Surrogate-model predictions

formula; theory; remark; work of separation W_sep [J/m2]
P6/mmm YSi2(11-20) on I4/mmm Ba2ZrO4(110); ML-estimated r2SCAN+rVV10; this method failed a lab check: work of separation; 1.12
hexagonal molybdenum mononitride (10-10) grown on tetragonal Cu2HgGeS4(001); ML-estimated r2SCAN+rVV10; this method failed a lab check: work of separation; 1.4
Sc(0001) on Si-ended Mo5Si3(110) (W5Si3 structure); ML-estimated r2SCAN+rVV10; this method has passed no lab check, and failed one on pairs that react; 3.59
hexagonal vanadium aluminum carbide (0001) grown on pyrochlore bismuth iridate (111); ML-estimated r2SCAN+rVV10; -; 4.67
tetragonal Ti5Si4(001) grown on tetragonal Mn2Au(001); ML-estimated r2SCAN+rVV10; -; 3.43
trigonal Ti3O(10-10) grown on tetragonal iron palladium (101); ML-estimated r2SCAN+rVV10; -; 3.54
fcc cobalt(110) grown on orthorhombic palladium monosilicide (011); ML-estimated r2SCAN+rVV10; -; 3.57
MAX-phase Zr2InN(0001) grown on L12 NbIr3(100); ML-estimated r2SCAN+rVV10; -; 6.3
Fd-3m ZrW2(111) on R-3m PdCoO2(01-12); ML-estimated r2SCAN+rVV10; -; 3.97
Cmcm FeAl6(001) on Fm-3m Au(100); ML-estimated r2SCAN+rVV10; -; 3.1
P4/mmm CoPt(001) on Pbam PbZrO3(011); ML-estimated r2SCAN+rVV10; this method failed a lab check: work of separation; 1.57
cubic lead selenide (110) grown on tetragonal CdZnTe2(100) [zincblende (110)]; ML-estimated r2SCAN+rVV10; -; 0.74